Estimated by a model fitted to DFT

At the ML-r²SCAN+rVV10 level, a TaMoN(001) [P4/nmm]/Zr(10-11) [P6_3/mmc] junction shows a work per unit area to separate the interface into two free surfaces of 3.44 J m-2.

At the ML-r²SCAN+rVV10 level, a TiRu(100) [Pm-3m]/Ba3TiS5(001) [I4/mcm] junction (remark: this method failed a lab check: work of separation) shows a work per unit area to separate the interface into two free surfaces of 1.37 J m-2.

At the ML-r²SCAN+rVV10 level, a LaZn(110) [Pm-3m]/CuAu(001) [P4/mmm] junction shows a work per unit area to separate the interface into two free surfaces of 2.88 J m-2.

At the ML-r²SCAN+rVV10 level, Cmce CoGe2(110) on Im-3m Ta(110) shows a work per unit area to separate the interface into two free surfaces of 4.58 J m-2.

According to ML-r²SCAN+rVV10, a Pd(100) [Fm-3m]/Ni2B(101) [I4/mcm] junction has a work per unit area to separate the interface into two free surfaces of 4.01 J m-2.

According to ML-r²SCAN+rVV10, Pm-3n V3Ge(110) on P4/mmm CoPt(001) has a work per unit area to separate the interface into two free surfaces of 5.57 J m-2.

At the ML-r²SCAN+rVV10 level, a VB2(10-11) [P6/mmm]/Hf3Al3C5(0001) [P6_3/mmc] junction shows a work per unit area to separate the interface into two free surfaces of 2.72 J m-2.

According to ML-r²SCAN+rVV10, Mg(0001) bonded to Co2Si-type Ni2Si(210) (remark: this method has passed no lab check, and failed one on pairs that react) has a reversible work per unit area to separate the interface into two free surfaces of 2.38 J m-2.

According to ML-r²SCAN+rVV10, a ScB2(11-20) [P6/mmm]/ZnAl2Se4(100) [I-4] junction (remark: this method failed a lab check: work of separation) has a work per unit area to separate the interface into two free surfaces of 1.41 J m-2.

According to ML-r²SCAN+rVV10, a Cu3Al(001) [Pmmn]/Ta(100) [Im-3m] junction has a work per unit area to separate the interface into two free surfaces of 3.6 J m-2.

At the ML-r²SCAN+rVV10 level, a MoP(0001) [P-6m2]/YB6(111) [Pm-3m] junction shows a work per unit area to separate the interface into two free surfaces of 3.87 J m-2.

According to ML-r²SCAN+rVV10, a Cs2PbCl6(111) [Fm-3m]/GaSe(0001) [P6_3/mmc] junction has a work per unit area to separate the interface into two free surfaces of 0.24 J m-2.